Estimates, from a fitted model

Columns: ML-estimated enthalpy of formation [eV/atom]; ML-estimated shear modulus μ [gigapascals]
AgHF2 -1.4, 6.3
InN<sub>2</sub> 0.32, 80
EuO<sub>2</sub> -2.9, 60
Co0.9Zn0.1S0.89 -0.53, 52
Al<sub>2</sub>O -1.7, 66
K2BeCl4 -2.1, 8
S<sub>4</sub>Ti<sub>11</sub> -0.9, 63
Ag<sub>8</sub>O<sub>6</sub>Si -0.73, 17
LiTa6P -0.30, 90
Cu<sub>6</sub>Sc -0.16, 49
PTe 0.02, 16
AlF<sub>4</sub>Hg -2.9, 31
Br<sub>4</sub>Cs<sub>2</sub>Fe -1.6, 6.5
FeIr3 (Pm-3m) -0.08, 160
NiSi<sub>4</sub> -0.16, 68
AgNaSe -0.68, 18
tetragonal Zr<sub>0.24</sub>Sc<sub>0.76</sub>O<sub>1.9174</sub> (P4<sub>2</sub>/nmc) -3.7, 90
Cl<sub>16</sub>Gd<sub>4</sub>Hg<sub>11</sub>P<sub>4</sub> -1.2, 12
Cr3Sb (Pm-3n) -0.04, 70
N<sub>2</sub>Zr -1.3, 170
Si<sub>4.3</sub>Mo<sub>8.7</sub> -0.37, 130
GeH<sub>18</sub>Rh<sub>2</sub>C<sub>6</sub>F<sub>4</sub> -0.47, 6.7
Cu10Ga7 -0.11, 49
BiH<sub>2</sub> 0.20, 9
LaS<sub>3</sub> -1.7, 29
InLi<sub>3</sub>N<sub>2</sub> -0.49, 73
AlGaN<sub>3</sub>Nd -1.3, 90
CrPS<sub>6</sub>Se<sub>3</sub>Y<sub>4</sub> -1.7, 32
Sb<sub>3</sub>W<sub>5</sub> 0.13, 72
LaFe 0.02, 18
Ho6GeSe10 -1.8, 33
Ta3Hg 0.03, 60